* ScNi4Ga6 in P-6m2, (20-21) slab: ML-DFT-r2SCAN Ead of S using r²SCAN -2.21 eV
* Nb2ZnAl5 in P4/mmm, (102) slab: an ML model of the study of adsorption in HSE06+D4 (starting from r2SCAN's structures) H2O adsorption energy (HSE06+D4) -0.89 eV
* Cs3LiIn8Ag4S16 in P1, (001) surface: ML-DFT-r2SCAN Ead of H using r²SCAN 0.37 eV
* CaLa3Fe4S12 in Pm, (12-1) slab: an ML model of the study of adsorption in HSE06 (starting from r2SCAN's structures) HSE06 ΔE_ads(S) 0.01 eV
* AlIr2N6 in P321, (0001) slab: ML-DFT-r2SCAN Ead of O using r²SCAN 0.75 eV
* ScHfSi in I4/mmm, (114) slab: ML-DFT-r2SCAN Ead of N using r²SCAN -2.79 eV
* Fe3AgSn2 in P6/mmm, (0001) slab: an ML model of the study of adsorption in HSE06 (starting from r2SCAN's structures) ΔE_ads(CO) at the HSE06 level -1.78 eV
* ScNi3Ge2 in P6/mmm, (10-10) slab: ML-DFT-r2SCAN Ead of F using r²SCAN -2.37 eV
* ReNi6Zn in C2/m, (31-2) slab: ML-RPBE N adsorption energy (RPBE) -0.46 eV
* Li3Ca5Zn3Au16 in P2/m, (111) slab: ML-BEEF-vdW, on RPBE's structures H adsorption energy (BEEF-vdW) 0.01 eV
* BaNb2O6 in P21/c, (012) surface: ML-DFT-r2SCAN ΔE_ads(H2O) at the r²SCAN level -0.90 eV
* LiNbO3-type MgGeO3, (11-20) slab: an ML model of the study of adsorption in HSE06 (starting from r2SCAN's structures) HSE06 ΔE_ads(H) -0.02 eV
* Pd2NiGa in Fmmm, (011) slab: ML-DFT-r2SCAN Ead of H using r²SCAN -0.57 eV
* Pd2CuSn in Pmmn, (111) slab: an ML model of the study of adsorption in HSE06+D4 (starting from r2SCAN's structures) energy change on hydrogen adsorption using the HSE06 hybrid functional with Grimme's D4 dispersion -0.42 eV
* Ba4DyZn15Ga3 in P4mm, (112) slab: ML-DFT-r2SCAN Ead of F using r²SCAN -2.38 eV
* ZrPd3As4 in P3m1, (10-10) slab: ML-RPBE ΔE_ads(OH) at the RPBE level -0.46 eV
* YMgB4 in Cmmm, (041) surface: an ML model of the study of adsorption in HSE06+D4 (starting from r2SCAN's structures) CO adsorption energy (HSE06+D4) -2.23 eV
* Sn3IrW in P63/mmc, (0001) surface: an ML model of the study of adsorption in HSE06 (starting from r2SCAN's structures) ΔE_ads(CO) at the HSE06 level -1.15 eV
* Mo4Mn2C in Fd-3m, (100) surface: ML-DFT-r2SCAN Ead of C using r²SCAN 0.84 eV
* ZrIn2 in Pnma, (001) surface: an ML model of the study of adsorption in HSE06 (starting from r2SCAN's structures) ΔE_ads(CO) at the HSE06 level -1.45 eV
* Mg2Cu3Ga in P4_132, (110) slab: ML-RPBE ΔE_ads(OH) at the RPBE level -1.17 eV
* LaV2N4 in Cmcm, (151) slab: an ML model of the study of adsorption in HSE06+D4 (starting from r2SCAN's structures) energy change on hydrogen adsorption using the HSE06 hybrid functional with Grimme's D4 dispersion -0.89 eV
* TiCrNi2 in P63/mmc, (10-10) surface: an ML model of the study of adsorption in HSE06+D4 (starting from r2SCAN's structures) CO adsorption energy (HSE06+D4) -2.57 eV
* Zr2NiSi3 in P2_1/m, (001) slab: ML-RPBE H adsorption energy (RPBE) -0.24 eV
* BaAuSb2 in Cmcm, (131) slab: ML-RPBE H adsorption energy (RPBE) 0.28 eV
* FeCoB in Fmmm, (110) slab: an ML model of the study of adsorption in HSE06+D4 (starting from r2SCAN's structures) OH adsorption energy (HSE06+D4) -0.78 eV
* Mn7Co10Si5 in R-3m, (12-32) slab: ML-DFT-r2SCAN Ead of H using r²SCAN -0.92 eV
* PtAu3Bi8 in Pm-3m, (321) slab: an ML model of the study of adsorption in HSE06+D4 (starting from r2SCAN's structures) CO adsorption energy (HSE06+D4) -0.84 eV
* Lu2Au2Sn in P4/mbm, (201) slab: an ML model of the study of adsorption in HSE06 (starting from r2SCAN's structures) HSE06 ΔE_ads(N) -0.52 eV
* Hf3Nb4H2 in Cmcm, (001) slab: ML-RPBE H adsorption energy (RPBE) -0.91 eV
* Ti2Ta3Ni13Te2 in P-4m2, (101) slab: ML-BEEF-vdW, on RPBE's structures S adsorption energy (BEEF-vdW) -1.96 eV
* La5RhSb2 in Pnma, (210) slab: an ML model of the study of adsorption in HSE06 (starting from r2SCAN's structures) HSE06 ΔE_ads(S) -3.50 eV